At the ML-r²SCAN+U shifted to the HSE06 gap level, the francium rubidium cobalt oxide Fr2Rb4Co2O5 in C2/m, monoclinic shows an onset of direct absorption at 10 per μm of 3.9 eV.

At the ML-r²SCAN+rVV10 shifted to the HSE06 gap level, InIF in C2, monoclinic shows an onset of direct absorption at 10 per μm of 3.2 eV.

At the ML-r²SCAN+rVV10 shifted to the HSE06 gap level, the lithium bismuth selenide Li3BiSe3 in Pbcm, orthorhombic shows an onset of direct absorption at 10 per μm of 2.8 eV.

At the ML-r²SCAN+rVV10 shifted to the HSE06 gap level, C10H20Cl2N4Pd in P21/c shows an onset of direct absorption at 10 per μm of 5.0 eV.

According to ML-r²SCAN+U shifted to the HSE06 gap, AcZnSbO6 in P-31c, trigonal has an onset of direct absorption at 10 per μm of 2.7 eV.

At the ML-r²SCAN+rVV10 shifted to the HSE06 gap level, the zinc beryllium selenide ZnBe2Se3 in P42/mmc, tetragonal shows an onset of direct absorption at 10 per μm of 4.7 eV.

According to ML-r²SCAN shifted to the HSE06 gap, K3Ca2BiO6 in C2/m has an onset of direct absorption at 10 per μm of 3.9 eV.

At the ML-r²SCAN shifted to the HSE06 gap level, the barium zinc oxide Ba3ZnO4 in P21/m, monoclinic shows an onset of direct absorption at 10 per μm of 4.9 eV.

According to ML-r²SCAN shifted to the HSE06 gap, Ba3ZnIrO6 in C2/c has an onset of direct absorption at 10 per μm of 1.7 eV.

According to ML-r²SCAN shifted to the HSE06 gap, K17HSe6N3O4 in P21/c, monoclinic has an onset of direct absorption at 10 per μm of 2.6 eV.

According to ML-r²SCAN shifted to the HSE06 gap, the cesium chromium sulfide CsCr3S5 in C2/m, monoclinic has an onset of direct absorption at 10 per μm of 2.6 eV.

According to ML-r²SCAN+U shifted to the HSE06 gap, the rubidium rhenium molybdenum oxide Rb4ReMo4O16 in I41/a, tetragonal has an onset of direct absorption at 10 per μm of 3.8 eV.

At the ML-r²SCAN shifted to the HSE06 gap level, the thallium barium scandium oxide TlBa2ScO5 in Ima2, orthorhombic shows an onset of direct absorption at 10 per μm of 3.7 eV.

At the ML-r²SCAN+U shifted to the HSE06 gap level, olivine-type lithium cobalt phosphate shows an onset of direct absorption at 10 per μm of 6.3 eV.

According to ML-r²SCAN+rVV10 shifted to the HSE06 gap, SnGe3B4F20 in Cc, monoclinic has an onset of direct absorption at 10 per μm of 6.3 eV.

According to ML-r²SCAN+rVV10 shifted to the HSE06 gap, Tl2SnAs2O6 in I41/a, tetragonal has an onset of direct absorption at 10 per μm of 4.0 eV.

At the ML-r²SCAN+rVV10 shifted to the HSE06 gap level, the sodium thallium plutonium bromide NaTlPuBr6 in P-31c, trigonal shows an onset of direct absorption at 10 per μm of 2.1 eV.

At the ML-r²SCAN shifted to the HSE06 gap level, SrMg(SO4)2 in R-3 shows an onset of direct absorption at 10 per μm of 9.3 eV.

According to ML-r²SCAN shifted to the HSE06 gap, the lead cadmium zirconium oxide PbCd2ZrO6 in R3, rhombohedral has an onset of direct absorption at 10 per μm of 3.7 eV.

According to ML-r²SCAN shifted to the HSE06 gap, Ca2SiGeN4 in Cmce has an onset of direct absorption at 10 per μm of 5.1 eV.

At the ML-r²SCAN+rVV10 shifted to the HSE06 gap level, the thallium nickel indium chloride TlNiInCl6 in P312, trigonal shows an onset of direct absorption at 10 per μm of 4.4 eV.

At the ML-r²SCAN+U shifted to the HSE06 gap level, the potassium chromium vanadium oxide KCrV2O7 in P2/c, monoclinic shows an onset of direct absorption at 10 per μm of 3.7 eV.

At the ML-r²SCAN+rVV10 shifted to the HSE06 gap level, Pb2Br3Cl in C2/m, monoclinic shows an onset of direct absorption at 10 per μm of 4.5 eV.

At the ML-r²SCAN+U shifted to the HSE06 gap level, the cobalt vanadium oxide CoVO4 in I-4, tetragonal shows an onset of direct absorption at 10 per μm of 3.3 eV.